Neural-network predictions (not calculations):

formula & symmetry & theory & plasmonic quality −ε1/ε2 at 633 nm \\
\hline
Sc$_{2}$Zn$_{3}$Ga$_{3}$ & Pmmm, no. 47 & ML-r2SCAN meta-GGA & 0.06 \\
Ir4Pd & I4/m & ML-r2SCAN meta-GGA & 0.80 \\
Pt$_{3}$Mg & Cmmm, no. 65 & ML-r2SCAN meta-GGA & 0.67 \\
Sr$_{3}$Ag$_{4}$Mg$_{2}$ & C2/m, no. 12 & ML-r2SCAN meta-GGA & 1.27 \\
Gd2Cu3Ni3Sn12Rh2 & I4/mcm & ML-r2SCAN meta-GGA & 0.10 \\
Au$_{2}$FeSn & C2/c, no. 15 & ML-r2SCAN meta-GGA & 0.39 \\
NbVBiC & P$\bar{3}$m1, no. 164 & ML-r2SCAN meta-GGA & 0.15 \\
Sr$_{4}$La$_{4}$Mg$_{4}$Pt$_{2}$RhAu & Cm, no. 8 & ML-r2SCAN meta-GGA & 0.46 \\